Task: estimate the ML-r2SCAN meta-GGA result for monoclinic La2PdRhO6 (space group C2/m) (for T = 300 K).
Answer: isotopically pure κ_ph 9 W/mK

Q: What does ML-r2SCAN+rVV10 give for triclinic Y2TeSeS (space group P-1)?
A: The K_0 is 48 GPa.

Task: estimate the ML model of a learned potential result for amorphous SrO-doped SiO2 (8 mol% SrO).
Answer: mass density (ρ) 2.4 g/cm3

Task: estimate the ML-r2SCAN meta-GGA result for the (11-21) trigonal K6Hg2CaI12 surface (space group P3).
Answer: ionization potential (IP) 5.8 eV

Q: What does ML-r2SCAN+rVV10 give for a Pt3Ge2 (001) [Pnma]/Si (110) [Fd-3m] stack, fit 2 (remark: this method failed a lab check)?
A: The work of separation (WoS) is 2.6 J m⁻².

Q: What does ML-r2SCAN with HSE06 band edges give for an aluminum-for-magnesium substitution (Al_{Mg}) in monoclinic MgSO4·H2O (space group C2/c) (remark: further charges may be stable)?
A: The (0/+1) donor level above the valence band is 6.0 eV.

Q: What does ML-r2SCAN with HSE06 band edges give for Zr5Si3 on top of β-Ga2O3 (010) (remark: this method failed a lab check)?
A: The n-type Schottky barrier height is 0.1 eV.

Task: estimate the ML-r2SCAN meta-GGA result for an amorphous SiO2–HfO2 dielectric stack incorporating a layer of In–Gd–O with cation fractions of 75% In and 25% Gd (remark: a learned potential made the glass; this method failed a lab check; the HfO2 is largely crystalline).
Answer: V_th shift -0.22 V

Task: estimate the ML-r2SCAN+rVV10 result for orthorhombic BaSr(CO3)2 (space group Pmmm).
Answer: ΔH_f -2.5 eV per atom

Q: What does ML-r2SCAN meta-GGA give for Na4Se3S (space group P3m1)?
A: The shear modulus G is 12 GPa.

Q: What does ML-r2SCAN meta-GGA give for an amorphous SiO2–HfO2 dielectric stack incorporating a layer of C–Tc–O with cation fractions of 75% C and 25% Tc (remark: a learned potential made the glass; this method failed a lab check; the HfO2 is largely crystalline)?
A: The V_th shift is -0.47 V.

Q: What does ML-r2SCAN with hybrid band edges give for amorphous Al2Mg2O5 on GaAs (remark: a learned potential made the glass; this method failed a lab check)?
A: The electron injection barrier is 1.9 eV.

Q: What does ML-r2SCAN, quasi-harmonic to first order give for rhombohedral Sr3Fe7B2 (space group R-3m)?
A: The r2SCAN-calculated average linear thermal expansivity at T = 300 K is 13 ×10⁻⁶ K⁻¹.

Q: What does ML-HSE06 hybrid DFT give for trigonal SmTiSbO6 (space group P312) (remark: 4f levels left out)?
A: The estimated energy gap is 4.7 eV.

Task: estimate the ML-DFT (PBEsol) result for Bi2RhS4 (space group C2/m).
Answer: shear modulus G 20 GPa

Task: estimate the ML-DD-RSH-CAM result for a chlorine-for-oxygen substitution (Cl_{O}) in Rh2O3(II) (remark: further charges may be stable).
Answer: (0/+1) donor level above the valence band 2.2 eV

Task: estimate the ML-r2SCAN meta-GGA result for monoclinic Y2PdGe (space group P2_1/m).
Answer: shear modulus G 42 GPa

Task: estimate the ML-r2SCAN meta-GGA result for the (131) orthorhombic ZrMn5 surface (space group Cmmm).
Answer: γ_surf 1.7 J m⁻²

Q: What does ML-r2SCAN meta-GGA give for trigonal Al2AsP (space group P3m1)?
A: The r2SCAN electronic dielectric constant is 7.8.

Q: What does ML-r2SCAN+rVV10 give for amorphous Te60As16Ge12P12 (remark: a learned potential made the glass)?
A: The ΔE_f is 0.1 eV per atom.

Task: estimate the ML-r2SCAN+rVV10 result for amorphous As13Ge12Se42Te33 (remark: a learned potential made the glass).
Answer: ΔE_f 0.0 eV per atom

Task: estimate the ML-r2SCAN meta-GGA result for W13Ru2 (space group P-1).
Answer: ΔH_f 0.1 eV per atom

Task: estimate the ML-r2SCAN with HSE06 band edges result for ScRu on top of AlGaN2 (000-1) (remark: this method failed a lab check).
Answer: n-type Schottky barrier height 1.6 eV

Q: What does ML-r2SCAN meta-GGA give for orthorhombic Ti2Co10Cu5Ag (space group Cmcm)?
A: The estimated energy gap is 0.0 eV.